{"compound": "amorphous Ta50Si47Ti3 oxide", "method": "ML-r²SCAN", "remark": "a learned potential made the glass", "formation energy E_f [eV/atom]": -2.93}